Estimates for ideal, clean interfaces

{"formula": "hexagonal LaZn5(10-10) on rhombohedral Ni3Se2(10-11)", "xc": "surrogate r2SCAN+rVV10", "work of separation [J/m²]": 2.03}
{"formula": "L12 ScRh3(111) on L12 PaIr3(111)", "xc": "surrogate r2SCAN+rVV10", "work of separation [J/m²]": 5.19}
{"formula": "cubic AlAs(100) on cubic CaTe(100)", "xc": "surrogate r2SCAN+rVV10", "work of separation [J/m²]": 0.58}
{"formula": "cubic RbBr(110) on cubic Rb3AuO(110)", "xc": "surrogate r2SCAN+rVV10", "work of separation [J/m²]": 0.24}
{"formula": "P21212 Pd7Se4(100) on Cmcm ScGe(111)", "xc": "surrogate r2SCAN+rVV10", "work of separation [J/m²]": 2.36}
{"formula": "Pm-3m Fe4N(100) on I41/a CaMoO4(101)", "xc": "surrogate r2SCAN+rVV10", "remark": "this method failed a lab check: work of separation", "work of separation [J/m²]": 1.2}
{"formula": "B2 TmTl(111) on α-B6O(10-11)", "xc": "surrogate r2SCAN+rVV10", "remark": "this method failed a lab check: work of separation", "work of separation [J/m²]": 3.31}
{"formula": "cubic Si(111) on orthorhombic SrGa2Te4(010)", "xc": "surrogate r2SCAN+rVV10", "work of separation [J/m²]": 0.84}
{"formula": "Ag(001) on ZrO2(001) (baddeleyite structure)", "xc": "surrogate r2SCAN+rVV10", "remark": "this method failed a lab check: a work of adhesion's change between two substrates", "work of separation [J/m²]": 0.8}
{"formula": "Fm-3m CoSi2(111) on Pm-3m TmIn3(110)", "xc": "surrogate r2SCAN+rVV10", "work of separation [J/m²]": 2.24}
{"formula": "TaN(10-10) [P-6m2] on CsCl-type PrMg(100)", "xc": "surrogate r2SCAN+rVV10", "work of separation [J/m²]": 2.65}
{"formula": "S-terminated 211 MAX-type Ti2SC(0001) with a Sr(111) overlayer", "xc": "surrogate r2SCAN+rVV10", "remark": "this method has passed no lab check, and failed one on pairs that react", "work of separation [J/m²]": 2.36}
{"formula": "Cmcm Pd3S(110) on Fd-3m Bi2Sn2O7(110)", "xc": "surrogate r2SCAN+rVV10", "remark": "this method failed a lab check: work of separation", "work of separation [J/m²]": 0.78}
{"formula": "hexagonal Cr2AlC(0001) on tetragonal AgYTe2(101)", "xc": "surrogate r2SCAN+rVV10", "remark": "this method failed a lab check: work of separation", "work of separation [J/m²]": 2.19}
{"formula": "Fm-3m ZrB12(100) on P-31m CaSb2O6(10-12)", "xc": "surrogate r2SCAN+rVV10", "remark": "this method failed a lab check: work of separation", "work of separation [J/m²]": 1.97}
{"formula": "hexagonal MnSb(10-10) on trigonal CaMg2Sb2(0001)", "xc": "surrogate r2SCAN+rVV10", "remark": "this method failed a lab check: work of separation", "work of separation [J/m²]": 0.59}
{"formula": "CsCl-type HoMg(110) on cubic YP(100)", "xc": "surrogate r2SCAN+rVV10", "work of separation [J/m²]": 1.49}
{"formula": "cubic BaSnO3(110) on cubic Cs2PbCl6(110)", "xc": "surrogate r2SCAN+rVV10", "work of separation [J/m²]": 0.6}
{"formula": "I41/amd YSi2(101) on P6/mmm Li3N(10-10)", "xc": "surrogate r2SCAN+rVV10", "remark": "this method failed a lab check: work of separation", "work of separation [J/m²]": 1.71}
{"formula": "Ta-terminated 211 MAX-type Ta2AlC(0001) with a Ni(001) overlayer", "xc": "surrogate r2SCAN+rVV10", "remark": "this method has passed no lab check, and failed one on pairs that react", "work of separation [J/m²]": 5.42}
{"formula": "CuAu-I-type MnPt(101) on monoclinic Ta2O5(100)", "xc": "surrogate r2SCAN+rVV10", "remark": "this method failed a lab check: work of separation", "work of separation [J/m²]": 1.25}
{"formula": "TiSi2(001) [Fddd] on rhombohedral CaCN2(01-12)", "xc": "surrogate r2SCAN+rVV10", "remark": "this method failed a lab check: work of separation", "work of separation [J/m²]": 0.83}
{"formula": "tetragonal Sr2Nb5O9(001) on tetragonal TiAl(101)", "xc": "surrogate r2SCAN+rVV10", "work of separation [J/m²]": 1.8}
{"formula": "cubic ScAl3(100) on chalcopyrite CuAlTe2(001)", "xc": "surrogate r2SCAN+rVV10", "remark": "this method failed a lab check: work of separation", "work of separation [J/m²]": 1.5}